These calculated values have been blurred a little, so none is exact

wurtzite aluminium nitride, Mg_{Al}–Li_{Al} center
functional: approximate HSE06 hybrid DFT
(-2/-3) triple acceptor level below the conduction band: 2.73 eV

α-aluminium oxide, Zr_{Al}–Ti_{Al} center
functional: approximate HSE06 hybrid DFT
(+2/+1) double donor level below the conduction band: 4.26 eV

diamond (carbon), H_{i}–N_{C} center
functional: approximate HSE06 hybrid DFT
donor ionization energy (+1/0): 4.17 eV

ferroelectric orthorhombic hafnium dioxide, Ti_{Hf}–N_{O} center
functional: approximate HSE06 hybrid DFT
remark: some electrons of N_O–Ti_Hf(-6) may be the host's own; N_O–Ti_Hf(-6) may not be converged
(-5/-6) transition level below the conduction band: -0.41 eV

2H-MoS2 in P63/mmc, Cl on S's site next to N on S's site
functional: approximate HSE06 hybrid DFT
(0/-1) acceptor level below the conduction band: 0.01 eV

sinoite (disilicon dinitride oxide), O_{N}–C_{N} center
functional: approximate HSE06 hybrid DFT
remark: C_N–O_N(0) has rearranged away from the named sites
(0/-2) transition level below the conduction band: 1.74 eV

4H-carborundum, O_{i}–C_{Si} center
functional: approximate HSE06 hybrid DFT
remark: C_Si–O_i(+1) can rearrange into a lower defect; C_Si–O_i can rearrange into a lower defect
donor ionization energy (+1/0): 2.5 eV

bixbyite scandium(III) oxide, v_{O}–F_{O} center
functional: approximate HSE06 hybrid DFT
(-1/-3) transition level below the conduction band: -0.13 eV

baddeleyite (zirconium oxide), N_{O}–Cl_{O} center
functional: approximate HSE06 hybrid DFT
remark: the host may rearrange around Cl_O–N_O(+2)
(+3/+2) triple donor level below the conduction band: 3.52 eV

2H-tungsten(IV) selenide, v_{W}
functional: approximate HSE06 hybrid DFT
(0/-1) acceptor level below the conduction band: 1.89 eV

HfZrO4 in Pc, C on O's site next to Si on Hf's site, an ordered alloy
functional: approximate HSE06 hybrid DFT
remark: the host may rearrange around C_O–Si_Hf(+6); C_O–Si_Hf(+6) may not be converged
(+6/+4) transition level below the conduction band: 2.98 eV

β-trisilicon tetranitride in P6_3/m, P_{Si}–O_{N} center
functional: approximate HSE06 hybrid DFT
remark: some electrons of O_N–P_Si(-4) may be the host's own; O_N–P_Si(-4) may not be converged
(-2/-4) transition level below the conduction band: 0.74 eV

tetragonal rutile stannic oxide, H_{i}–v_{Sn} center
functional: approximate HSE06 hybrid DFT
remark: v_Sn–H_i can rearrange into a lower defect
(-2/-3) triple acceptor level below the conduction band: 1.16 eV

α-quartz silicon dioxide, Mg_{Si}
functional: approximate HSE06 hybrid DFT
remark: the host may rearrange around Mg_Si(+1); a lower state of Mg_Si(+1) may be missing; the host may rearrange around Mg_Si(0)
donor ionization energy (+1/0): 6.77 eV